Output of a DFT surrogate

1. Li2Sn(OH)6 (space group Pca21): ML-r2SCAN E_form -1.5 eV atom⁻¹
2. CsCdAs3Cl6 (space group Pbcm): ML-r2SCAN E_form -1.1 eV atom⁻¹